Machine-learning estimates, not calculations

* K2S(111)/TlI(111): ML-estimated r²SCAN+rVV10 interfacial work of separation 0.34 J/m2
* Ibam SiS2(110) on R3m BaTiO3(11-20): ML-estimated r²SCAN+rVV10 interfacial work of separation 0.33 J/m2
* NiFe2O4(100) [spinel (110)]/LaLuO3(100): ML-estimated r²SCAN+rVV10 interfacial work of separation 2.94 J/m2
* YPt3(100)/cubic GeTe(110): ML-estimated r²SCAN+rVV10 (remark: this method failed a lab check: work of separation) interfacial work of separation 2.62 J/m2
* TbTe(100)/TiSi(210): ML-estimated r²SCAN+rVV10 interfacial work of separation 1.18 J/m2
* PtIn2(110)/RbCaF3(110): ML-estimated r²SCAN+rVV10 (remark: this method failed a lab check: work of separation) interfacial work of separation 0.65 J/m2
* Pb(111)/Nb4O5(101): ML-estimated r²SCAN+rVV10 interfacial work of separation 1.27 J/m2
* Fm-3m GdSb(100) on I4/m Nb4N5(100): ML-estimated r²SCAN+rVV10 interfacial work of separation 1.83 J/m2
* Pm-3m BaNbO3(100) on P6/mmm NbAu2(10-10): ML-estimated r²SCAN+rVV10 interfacial work of separation 3.26 J/m2
* Ru(10-11)/CoSn(10-10): ML-estimated r²SCAN+rVV10 interfacial work of separation 3.83 J/m2
* YGe(010)/PdAs2(110): ML-estimated r²SCAN+rVV10 interfacial work of separation 2.18 J/m2
* I4/mmm TiAl3(001) on I-4 ZnAl2Se4(100): ML-estimated r²SCAN+rVV10 (remark: this method failed a lab check: work of separation) interfacial work of separation 1.34 J/m2
* tetragonal YSi2(001)/ZrCoBi(100): ML-estimated r²SCAN+rVV10 (remark: this method failed a lab check: work of separation) interfacial work of separation 2.51 J/m2
* Fm-3m Pd(100) on P-421m AgYTe2(100): ML-estimated r²SCAN+rVV10 (remark: this method failed a lab check: work of separation) interfacial work of separation 2.36 J/m2
* Fm-3m NaBr(100) on P43212 Y2Ge2O7(001): ML-estimated r²SCAN+rVV10 interfacial work of separation 0.5 J/m2
* TaSb2(10-1)/Sc2O2S(0001): ML-estimated r²SCAN+rVV10 (remark: this method failed a lab check: work of separation) interfacial work of separation 0.25 J/m2
* P-6m2 WN(0001) on Im-3m W(111): ML-estimated r²SCAN+rVV10 interfacial work of separation 6.52 J/m2
* AuSn4(010)/Te2SO7(010): ML-estimated r²SCAN+rVV10 (remark: this method failed a lab check: work of separation) interfacial work of separation 0.22 J/m2
* LaMg2(110)/Nb3Ge(110): ML-estimated r²SCAN+rVV10 interfacial work of separation 2.66 J/m2
* Al(001) on Ti2N(111) (anti-rutile structure): ML-estimated r²SCAN+rVV10 (remark: this method has passed no lab check, and failed one on pairs that react) interfacial work of separation 2.83 J/m2
* Nb4AlC3(0001)/Si(100): ML-estimated r²SCAN+rVV10 (remark: this method failed a lab check: work of separation) interfacial work of separation 3.78 J/m2
* Au(110)/CaAg(111): ML-estimated r²SCAN+rVV10 interfacial work of separation 2.43 J/m2
* Pm-3m HoHg(110) on Pnma CaTiO3(010): ML-estimated r²SCAN+rVV10 (remark: this method failed a lab check: work of separation) interfacial work of separation 2.24 J/m2
* P63/mmc Mo2GaC(0001) on P-3m1 Ta2C(10-10): ML-estimated r²SCAN+rVV10 interfacial work of separation 6.02 J/m2